# Predictions of a model fitted to DFT for possibly hypothetical materials (not simulated directly)

Mn₂S₃Zn [Cmc2₁], sulfur-site chlorine; ML-HSE06 (remark: further charges may be stable); trap level Et − Ev (0/+) 3.04 eV
BaNbSbO6 [P-31c], W on Nb's site; ML-HSE06 (remark: further charges may be stable); trap level Et − Ev (0/+) 3.31 eV